All values below are estimates from a machine-learned model of what the named method would give, not calculations or measurements. Some random noise has been added.

Based on surrogate HSE06, the pairing energy (isolated neutral defects minus neutral pair, positive if bound) for one Ru atom in an interstitial position as a nearest neighbour of the Mg-on-Si substitution in SiGe, ordered as zinc blende (the real alloy is random) is estimated at 1.9 eV.
Note that the surrogate HSE06 binding energy (cost of moving the two defects far apart, all species neutral) for the nearest-neighbour pair of the Hf_Ge substitutional defect and Al on a host lattice site in Ge (Fd-3m) is about -0.4 eV.
Based on surrogate HSE06, the neutral-interstitial binding energy for germanium containing interstitial Ta attached to the N4V complex is estimated at 4.0 eV.
The surrogate HSE06 data give the stepwise interstitial binding energy for silicon containing the Ti interstitial attached to the Ge3V complex (remark: all defects neutral) as 3.1 eV.
